Estimates, from a fitted model

Columns: ML-estimated elastic stiffness constant C12 [GPa]; ML-estimated volume per atom [Å³]; ML-estimated Debye temperature [K]
SmV0.7P0.3O4 56 13.36 420
TbAl3P4O16 29.0 12.28 570
Al0.25Sn0.75 49.3 24.6 210
MgPdF4 66 12.49 390
Mg2Si0.85Ir0.15 32.9 19.91 500
Al0.64In0.16Pt6.32W0.88 213 14.93 250
Ca4SmCu2 18.2 31.6 210
La2V2O7 105 12.29 460
YV 49.1 22.3 250
Mn0.98Co0.0008Fe0.0092Ca0.01CO3 97 10.32 520
Ni8Ru 158 11.27 450
TlCd0.2Sr0.8F3 29.2 18.33 210
Cr2O2.75S0.25 135 10.18 640
Si0.99N0.01 64 19.89 610
Cu0.99Au0.01 123 11.82 340
WCoNi 221 12.27 420
Mn0.75Co0.25F2 84 12.53 410
ordered K0.5Cs0.5Cl 7.9 34.9 180
AgH 61 11.25 230
CsNaCl2 10.6 30.5 200
BaLi0.95Na0.05F3 44.3 12.90 400
W0.54Mn0.46 130 13.74 370
Rb2AgBiCl6 20.9 30.5 160
ErAl9Fe4Sn6 49.2 17.67 370